Estimates for ideal, clean interfaces

At the surrogate r²SCAN+rVV10 level, R-3c Ga2O3(0001) on P-3m1 SnSe2(0001) shows a work of separation of 0.35 J m-2.
At the surrogate r²SCAN+rVV10 level, cubic LuRh2(110) deposited on orthorhombic antiperovskite Sr3SiO(100) (remark: this method failed a lab check: work of separation) shows a work of separation of 2.31 J m-2.
At the surrogate r²SCAN+rVV10 level, tetragonal Ti3Ge(101) deposited on hexagonal Co(0001) shows a work of separation of 3.93 J m-2.
At the surrogate r²SCAN+rVV10 level, Fm-3m Cu(110) on R-3m NaScO2(0001) (remark: this method failed a lab check: work of separation) shows a work of separation of 0.59 J m-2.
At the surrogate r²SCAN+rVV10 level, Im-3m Mo(110) on C2/c Pd5B2(100) shows a work of separation of 4.07 J m-2.
According to surrogate r²SCAN+rVV10, bcc Cs(110) deposited on C15 LuIr2(110) has a work of separation of 1.16 J m-2.
At the surrogate r²SCAN+rVV10 level, rhombohedral LiPb(10-11) deposited on cubic Fe(100) shows a work of separation of 2.22 J m-2.
According to surrogate r²SCAN+rVV10, α2-Ti3Al(0001) deposited on TaN(10-10) [P-62m] has a work of separation of 5.79 J m-2.